Estimated by a model fitted to DFT

zinc-blende InP, mobile interstitial K [+1]; ML-estimated HSE06; diffusion barrier: 1.12 eV